crystal	theory	remark	result
Sr0.5Pb0.5HfO3/La0.5Y0.5ScO3 on CaHfO3(001)	an ML model of a dielectric-dependent hybrid+SOC	this method failed a lab check	conduction band discontinuity ΔEc (positive if higher in La0.5Y0.5ScO3) 1.63 eV
β-Ga1.25Al0.75O3/β-In0.5Al1.5O3, strained to β-Al0.75Ga1.25O3 (010)	an ML model of a dielectric-dependent hybrid+SOC	this method failed a lab check	conduction band discontinuity ΔEc (positive if higher in β-Al1.5In0.5O3) -0.06 eV
β-Al1.5In0.5O3/β-Al0.5Ga1.5O3 on β-Al0.25In0.25Ga1.5O3(010)	an ML model of a dielectric-dependent hybrid+SOC	this method failed a lab check	conduction band discontinuity ΔEc (positive if higher in β-Al0.5Ga1.5O3) -0.37 eV
NaSbO3/LaInO3, strained to LaAl0.5Ga0.5O3 (001)	an ML model of a dielectric-dependent hybrid+SOC	this method failed a lab check	conduction band discontinuity ΔEc (positive if higher in LaInO3) 2.43 eV
NaSb0.75Nb0.25O3/La0.5Bi0.5Al0.25Sc0.75O3, strained to Ba0.5Sr0.5TiO3 (001)	an ML model of a dielectric-dependent hybrid+SOC	this method failed a lab check	conduction band discontinuity ΔEc (positive if higher in La0.5Bi0.5Al0.25Sc0.75O3) 1.24 eV
SrTiO3/AgTaO3 on GdScO3(001)	an ML model of a dielectric-dependent hybrid+SOC	this method failed a lab check	conduction band discontinuity ΔEc (positive if higher in AgTaO3) 0.12 eV
SrHfO3/LaScO3, strained to KTa0.5Sb0.5O3 (001)	an ML model of a dielectric-dependent hybrid+SOC	this method failed a lab check	conduction band discontinuity ΔEc (positive if higher in LaScO3) 0.35 eV
β-AlGa0.75In0.25O3/β-Ga2O3, strained to β-AlGaO3 (010)	an ML model of a dielectric-dependent hybrid+SOC	this method failed a lab check	conduction band discontinuity ΔEc (positive if higher in β-Ga2O3) -0.62 eV
KTaO3/La0.5Bi0.5In0.5Y0.5O3, strained to Ba0.5Sr0.5HfO3 (001)	an ML model of a dielectric-dependent hybrid+SOC	this method failed a lab check	conduction band discontinuity ΔEc (positive if higher in La0.5Bi0.5In0.5Y0.5O3) 1.22 eV
PbHfO3/LaSc0.25Al0.75O3, strained to PrScO3 (001)	an ML model of a dielectric-dependent hybrid+SOC	this method failed a lab check	conduction band discontinuity ΔEc (positive if higher in LaAl0.75Sc0.25O3) 1.69 eV
PbSn0.75Zr0.25O3/BaGeO3, strained to BaTiO3 (001)	an ML model of a dielectric-dependent hybrid+SOC	this method failed a lab check	conduction band discontinuity ΔEc (positive if higher in BaGeO3) -2.22 eV
Bi0.5La0.5YO3/SrHfO3, strained to Ba0.5Pb0.5ZrO3 (001)	an ML model of a dielectric-dependent hybrid+SOC	this method failed a lab check	conduction band discontinuity ΔEc (positive if higher in SrHfO3) 1.17 eV